# Approximate values from a learned model for known or invented materials (not first-principles results)

Calculations on P63/mmc BN(0001) on I-43d Bi4Ge3O12(110) with ML-r2SCAN+rVV10 yield a shortest nearest-neighbour distance across the interface of 2.13 Å.
Calculations on Pm-3m LaZn (110)/Fd-3m germanium (100) with ML-r2SCAN+rVV10 yield a shortest nearest-neighbour distance across the interface of 2.53 Å.